Learned estimates of DFT results:

crystal & space group & theory & mean linear thermal expansion coefficient at 300 K from r2SCAN [ppm/°C] \\
\hline
Mg$_{3}$Ni$_{4}$Ga$_{4}$ & P-43m & ML-r2SCAN, quasi-harmonic to first order & 15 \\
Ga$_{16}$BiAs$_{15}$ & I-43m & ML-r2SCAN+rVV10, quasi-harmonic to first order & 6 \\